Machine-learning estimates, not calculations

BaCeO3 (010) [Pnma] on a KZnF3 (100) [Pm-3m] substrate
functional: ML-estimated r2SCAN+rVV10
work per unit area to separate the interface into two free surfaces: 1.13 J/m^2

MoSi2 (101) [I4/mmm] on an Y6WO12 (10-11) [R-3] substrate
functional: ML-estimated r2SCAN+rVV10
remark: this method failed a lab check: work of separation
work per unit area to separate the interface into two free surfaces: 2.09 J/m^2

ThSe (100) [Fm-3m] on an YRh2 (100) [Fd-3m] substrate
functional: ML-estimated r2SCAN+rVV10
work per unit area to separate the interface into two free surfaces: 2.63 J/m^2

SrTl (111) [Pm-3m] on a La2O3 (0001) [P-3m1] substrate
functional: ML-estimated r2SCAN+rVV10
remark: this method failed a lab check: work of separation
work per unit area to separate the interface into two free surfaces: 0.69 J/m^2